ML estimates for possibly hypothetical materials.

ML-r²SCAN gives perovskite thallium manganese fluoride a predicted energy band gap of 2.78 eV.

ML-r²SCAN predicts that the (102) surface of Pt5AlSi2 in P4/nmm has an E_vac − EF of 5.01 eV.

ML-HSE gives K₈Be₂SiO₈ in I4̄2m, No. 121 an electronic dielectric constant of 2.48.

ML-r²SCAN predicts that an amorphous SiO₂/HfO₂ gate stack with 50% Cs–50% Ga oxide dipole layer (remark: a learned potential made the glass; this method failed a lab check; the HfO2 is largely crystalline) has a threshold voltage shift ΔVth of -1.073 V.

ML-DD-RSH-CAM with spin-orbit coupling predicts that ordered HgGa₂Ge₀.₅Si₀.₅As₄ in Pm, No. 6 has a predicted energy band gap of 0.64 eV.

ML-r2SCAN+D3 predicts that amorphous Ga₁₃Ge₃₀Te₁₆S₄₁ (remark: a learned potential made the glass) has a predicted electronic gap not counting tail states of 1.55 eV.

an ML model of the study of adsorption in HSE06 (starting from r2SCAN's structures) gives the (001) surface plane of Co₅TlSb in P4/mmm, No. 123 a CO adsorption energy (HSE06) of -0.80 eV.

an ML model of the study of a defect (r2SCAN+rVV10, against HSE06's band edges, with one trapped carrier's self-interaction removed) gives Mg_{La} in LaVO₄ (lanthanum vanadate) in I4₁/amd, No. 141 (remark: further charges may be stable) a defect formation energy E_f (EF at midgap, most favorable chemical potentials) of 2.03 eV.

ML-r²SCAN predicts that the (321) surface plane of CaZn in Pm3̄m, No. 221 has a surface energy of 0.79 J/m².

ML-r2SCAN+rVV10 gives monolayer BiOBr on a Re(0001) electrode an unrelaxed work of adhesion of 0.57 J/m².

ML-r²SCAN gives ordered ReSe₀.₅S₁.₅ in P1̄, No. 2 (remark: without LO-TO splitting) a top zone-centre optical mode of 439 cm-1.

ML-r2SCAN+rVV10 predicts that Mg₂Ta₂O₇ in Cmcm, No. 63 has a K0 of 149 GPa.